# Surrogate-model predictions for known or invented materials

We ran ML-r²SCAN+U on rhombohedral EuCoF6 (R-3m, #166) and found that its hole density of states mass is 14.4 m_e.